Estimates from a network trained on simulations for possibly hypothetical materials (not simulated directly):

With ML-r2SCAN+U shifted to the HSE06 gap, we obtain for trigonal H₆Mo₃O₁₄ (space group #143) a birefringence at long wavelengths of 0.075.
With ML-r2SCAN+rVV10 shifted to the HSE06 gap, we obtain for C7H8BrCuTaO (space group P-1) a birefringence at long wavelengths of 0.168.